Estimates, from a fitted model

For each compound: ML-estimated lattice constant c [Å]; ML-estimated bulk modulus K [GPa]
Sr3TmRhSe6 (R-3c, No. 167), 13.5 55